The following values are all machine-learning estimates of the named functional's results, rather than calculations or measurements. Some random noise has been added.

In ML-HSE06, the pairwise binding energy associated with the product of an adsorbed Cl atom falling into a vacancy left by a missing Mo atom in ML MoS2 (remark: all defects neutral) is about 1.69 eV.
As for Pb(111) on B-terminated VB2(0001) with 10.1 atoms of S per square nanometre trapped beneath the film (remark: this method has passed no lab check, and failed one on pairs that react), the work of separation with ML-r2SCAN+rVV10 comes out at 1.0 J m-2.
Q: What is the ML-r2SCAN bulk-to-interface segregation energy for the Ir (fcc)/Si(001) heterointerface hosting interstitial Cl (remark: an idealized interface)? A: about -4.2 eV.
Based on ML-HSE06, the cluster binding energy (isolated neutral vacancy and dopants minus the neutral cluster) for the vacancy-centred Se2InV cluster in α-Ge is estimated at 5.4 eV.
This section concerns Mg at a site normally held by Si at the junction of Ba and SiGe(110) (remark: an idealized interface), whose segregation energy per atom (most stable interface position minus a position inside the semiconductor) in ML-r2SCAN is -2.4 eV.
In the ML-r2SCAN description of Be substituting for Si at the NbSi2 (CrSi2 type)/SiGe(110) interface (remark: an idealized interface), the segregation energy (negative when the best interface site is more stable than a site inside the semiconductor) is -1.74 eV.
Next is the (Cl_{i} + Be_{Ga}) complex in GaAs, where ML-HSE06 puts the binding energy (positive if they attract) (between neutral defects) at 1.1 eV.
Note on a vacancy decorated with one Bi and three B on adjacent substitutional sites in α-germanium (remark: all defects neutral): cumulative binding energy with ML-HSE06 is 2.3 eV.
The ML-HSE06 result for the binding energy of the complex for neutral pair from neutral constituents (energy cost of separating the pair) of an Al–Si defect pair (Al_{i}–Si_{O}) in copper(I) oxide (Pn-3m) is 1.3 eV.
The ML-r2SCAN+rVV10 result for the relaxed separation work of the Mg(0001)/MgO(001) boundary decorated with 5.2 atoms of F per square nanometre (remark: this method failed a lab check: a work of adhesion's change between two substrates) is 0.6 J m-2.
The ML-r2SCAN data give the relaxed adhesion energy (work per area to split the interface, minimized over which surface keeps the impurity) for the Pb(001)/Ta-terminated TaB2(0001) stack with Cr impurities at 4.0e14 cm⁻² between the layers (remark: not checked against measurements) as 2.3 J m-2.
With the ML-HSE06 functional, the binding energy E$_{b}$ for neutral defects (isolated defects minus complex) for Co on Ge's site next to interstitial Zn in zinc-blende SiGe (F-43m, an ordered alloy) works out to about 1.9 eV.
In the case of the Tl(0001)/α-cristobalite-type SiO2(001) interface with N at 1/4 monolayer coverage (remark: not checked against measurements), the work of adhesion (energy per area to part the interface into relaxed surfaces, leaving the impurity where the energy is lower) from ML-r2SCAN is 1.82 J m-2.
